ML estimates for possibly hypothetical materials (not first-principles results).

With ML-r2SCAN, we obtain for HfTi2C2 (C2/c) a predicted band-gap energy of 0.0 eV.
With ML-r²SCAN on a learned potential's paths, we obtain for N vacancy hopping in trigonal N₃O₆Sc₇ (P-31m) (ion charge: 2, path: the easiest) a migration barrier E_m of 2.4 eV.
Calculations on the cubic Cs₂SnCl₆ (111)/monoclinic ScNbO₄ (110) interface with ML-r²SCAN+rVV10 (remark: this method failed a lab check) yield an interfacial work of separation of 0.3 J/m².
Calculations on Al10Cd2Co3Se20 (I-4) with ML-HSE06 with spin-orbit coupling where it matters, averaged at 300 K, over all directions yield an average effective mass of holes with the HSE06 hybrid functional of 6 m0.